Read every value below as a machine-learned estimate of what the stated method would give, not as a calculation or measurement. Some random noise has been added.

The ML-r2SCAN prediction for the best-site segregation energy (interface minus semiconductor interior) of B substituting for Si at the interface of VNi3 on Si(110) (remark: an idealized interface) is -0.7 eV.
This section concerns a single P atom replacing O paired with B at an interstitial site at nearest-neighbour distance in Si2N2O (Cmc21), whose neutral binding energy (referenced to the two isolated neutral defects, positive if pairing is favoured) in ML-HSE06 is 4.2 eV.
Going by ML-r2SCAN, the dopant segregation energy for an interface between La (fcc) and Ge(110) containing a single Ta interstitial (remark: an idealized interface) should be -2.5 eV.
The ML-HSE06 number for the binding energy (energy released when two neutral defects form a neutral pair) of the Au_i defect next to one Cl atom in place of a host N atom in cubic BN is about 2.8 eV.
With exchange and correlation described by ML-HSE06, the defect binding energy (pair and separate parts all uncharged, positive means bound) for one F atom in an interstitial position and an extra Nb atom between lattice sites in adjacent positions in the In2O3 (Ia-3) lattice is about 3.8 eV.
Next is the Ag(001)/ζ-Fe2N-type Mo2C(111) interface after the addition of Cr at a dose of 7.1e14 cm^-2 (remark: not checked against measurements), where ML-r2SCAN puts the relaxed work of separation at 2.3 J/m².
The predicted work of separation after relaxation for a film of Mo(110) on ScB2(10-11) (aluminium diboride structure) with Cl at 0.75 monolayer coverage at the interface (remark: this method has passed no lab check, and failed one on pairs that react), using ML-r2SCAN+rVV10, is 1.4 J/m2.
